# Output of a DFT surrogate for materials that may not exist

When Sc3In3Hg2GeBr6Cl12 in No. 5 is calculated with ML-r2SCAN+rVV10, the hole density of states mass is 2.51 m_e. When CaPd(SeO3)2 in No. 15 is calculated with ML-DFT-r2SCAN, the hole density of states mass is 5.5 m_e. We ran ML-r2SCAN+U on SnBiWO6 in No. 102 and found that its hole density of states mass is 5.2 m_e. We ran ML-DFT-r2SCAN on NaCs3Zn2F8 in No. 164 and found that its hole density of states mass is 21.8 m_e.